Estimated by a model fitted to DFT

Crystal; Theory; Remark; Ideal work of separation [J/m2]
yttrium phosphide (100) on LaZn (100); ML-r2SCAN+rVV10; -; 1.37
iridium (001) bonded to ζ-Fe2N-type ditungsten carbide (101); ML-r2SCAN+rVV10; this method has passed no lab check, and failed one on pairs that react; 5.38
Pmn21 Cu2HgSiS4(010) on P-3m1 Pr2O2Se(01-11); ML-r2SCAN+rVV10; -; 0.58
Fm-3m PbF2(110) on Fdd2 Au2O3(110); ML-r2SCAN+rVV10; -; 0.82
HfIr3 (100) on Sr2PdO3 (001); ML-r2SCAN+rVV10; this method failed a lab check: work of separation; 1.57
CaIn2P2 (0001) on bismuth telluride (0001); ML-r2SCAN+rVV10; -; 0.86
Fm-3m Ag(111) on Fm-3m Co(100); ML-r2SCAN+rVV10; -; 2.88
Pd(001) on Ti-ended PbTiO3(100) (tetragonal perovskite structure); ML-r2SCAN+rVV10; this method failed a lab check: a work of adhesion's change between two substrates; 1.4